Estimates, from a fitted model

# ML-estimated melting point T_m [kelvin]; ML-estimated linear coefficient of thermal expansion [10⁻⁶/K]; ML-estimated Debye temperature [kelvin]; ML-estimated total thermal conductivity [W/(m K)]
Ga<sub>4</sub>GeO<sub>4</sub> | 1478, 5.4, 390, 5.0
Zn<sub>0.75</sub>Ti<sub>0.25</sub>C<sub>0.961</sub> (space group Fm-3m) | 1590, 11.1, 500, 11.8
K2Ge(AsSe3)2 | 725, 28.2, 170, 0.77
Cs2LaI5 | 926, 34.5, 110, 0.470
MgAs<sub>2</sub> | 1026, 6.3, 270, 3.98
Ca2NbN3 (space group C2/c) | 1841, 9.9, 450, 4.89
Ni<sub>4</sub>MgBa (space group F-43m) | 1243, 14.3, 260, 15.6
Sn<sub>2</sub>Sr | 1144, 17.5, 210, 2.18
Co<sub>3</sub>Sb<sub>0.06</sub>Ge<sub>0.94</sub> | 1372, 12.9, 390, 16.4
Dy2C2O7 | 1522, 11.5, 440, 2.13
InCs<sub>2</sub>Br<sub>5</sub> | 805, 35.8, 110, 0.474
BaCsH<sub>3</sub> | 921, 20.3, 180, 2.03
SnI<sub>4</sub>Br<sub>2</sub> | 407, 34.1, 100, 0.50
TbRb<sub>3</sub>Cl<sub>6</sub> | 1073, 31.5, 160, 0.86
Zn<sub>2</sub>Er | 1346, 15.5, 280, 22.4
KTeCN | 548, 32.4, 160, 1.60
Rb8PbO6 | 985, 24.9, 200, 1.00
Ca3P7 | 1334, 12.2, 390, 2.78
gallium(II) bromide | 534, 27.4, 130, 2.10
Lu<sub>26</sub>As<sub>8</sub>In<sub>9</sub> | 1916, 10.8, 240, 15.8
PtEr | 2210, 12.2, 210, 29.9
K2SCl6 | 728, 39.0, 200, 0.97
GaB<sub>2</sub>Cl<sub>9</sub> | 254, 30.0, 150, 1.32
Ca3GaAs3 (space group Pnma) | 1568, 14.6, 300, 1.75